Source of all values: a machine-learned model estimating the named method's output, not calculations or measurements. Some random noise has been added.

Our ML-estimated HSE06 estimate of the binding energy (neutral pair relative to its separate neutral parts, positive if bound) for the nearest-neighbour pair of the Ag-on-Si substitution and Y occupying one Si site in silicon is 1.93 eV.
With exchange and correlation described by ML-estimated HSE06, the incremental interstitial binding energy for the Nb_i defect held at a complex of one vacancy and four Se on adjoining lattice sites in germanium (remark: all defects neutral) is 1.4 eV.
When a single Si atom replacing Sn and F occupying one O site side by side in SnO is treated with ML-estimated HSE06, the neutral-pair binding energy (positive when the pair is more stable than its separate neutral parts) is 0.2 eV.
We report the ML-estimated HSE06 neutral-state binding energy for Si on a host lattice site and substitutional Nb side by side in germanium as about 0.38 eV.
In the case of interstitial C trapped by a monovacancy with three Ga substituted in its first shell in silicon, the interstitial trapping energy (energy before capture minus energy after, neutral charge states throughout) from ML-estimated HSE06 is about 4.5 eV.
Within the ML-estimated r2SCAN approximation, the segregation energy (negative when the best interface site is more stable than a site inside the semiconductor) for N at an interstitial site at the Mo (bcc)/Si(111) interface (remark: an idealized interface) takes the value -1.29 eV.
Density functional theory with ML-estimated r2SCAN puts the dopant segregation energy for a substitutional Be atom at the interface that Si(001) forms with LaZn4 (remark: an idealized interface) at -2.02 eV.
The ML-estimated r2SCAN data give the work of separation (relaxed separated slabs minus the joined interface, per unit area, with the impurity on its preferred side) for a layer of Ca(111) on a substrate of Ti-ended Ti2AlC(0001) (211 MAX structure) with a sheet density of 4.1e14 C atoms per cm² sandwiched between them (remark: not checked against measurements) as about 2.6 J/m².
When the 1NN complex of a single Fe atom replacing Zn with a single Pt atom replacing Zn in zinc-blende ZnS (remark: all defects neutral) is treated with ML-estimated HSE06, the defect-pair binding energy is 1.8 eV.
The value we adopt for the ML-estimated r2SCAN+rVV10 work of adhesion (energy per area to part the interface into relaxed surfaces, leaving the impurity where the energy is lower) of the In(101)/Ti5Si3(10-10) (Mn5Si3 structure) boundary decorated with an amount of Mn equivalent to 0.27 ML (remark: this method has passed no lab check, and failed one on pairs that react) is 2.1 J/m².
Modelling the SV complex in silicon with interstitial Co attached with ML-estimated HSE06, one finds that the trapping energy (energy released when the neutral cluster binds one more neutral interstitial) is 3.41 eV.
Question: For Ta3Sn on Si(110) with the Zn_Si substitutional defect at the interface (remark: an idealized interface), what is the segregation energy (final minus initial energy as the dopant leaves the semiconductor interior for the best interface site) in ML-estimated r2SCAN? Answer: about -2.51 eV.
Note on the TiN(001)-on-B-ended MgB2(0001) (aluminium diboride structure) interface carrying C at an areal density of 2.0 nm^-2 (remark: not checked against measurements): relaxed work of adhesion with ML-estimated r2SCAN is about 1.04 J/m2.
ML-estimated r2SCAN+rVV10 | the Au(001)/rutile-type ZnF2(110) junction incorporating O at a coverage of 0.83 ML (remark: this method failed a lab check: a work of adhesion's change between two substrates) | relaxed separation energy per unit area | about 0.6 J/m²
Method: ML-estimated HSE06; property: pair binding energy (neutral charge states, negative if unbound); structure: a pair of adjacent defects in monolayer MoS2 comprising O occupying one S site and an added Zn atom on top of the layer; value: 0.94 eV.
We report the ML-estimated r2SCAN+rVV10 relaxed work of separation (impurity left on the energetically preferred surface) for the Cd(0001)/HfO2(110) (polar orthorhombic hafnia structure) interface with 1.4e15 Al atoms per square centimetre (remark: this method failed a lab check: a work of adhesion's change between two substrates) as 1.2 J/m².
What does ML-estimated HSE06 give for the association energy (energy released on pairing, with all species neutral) of the 1NN complex of an extra Sc atom between lattice sites with C on the S sublattice in bulk 2H-WS2? 2.93 eV.
For the work of adhesion (energy per area to part the interface into relaxed surfaces, leaving the impurity where the energy is lower) of CuZn(110) on Ni2Si(210) (Co2Si structure) with an amount of F equivalent to 2/3 ML trapped beneath the film (remark: not checked against measurements), ML-estimated r2SCAN yields 0.8 J/m².
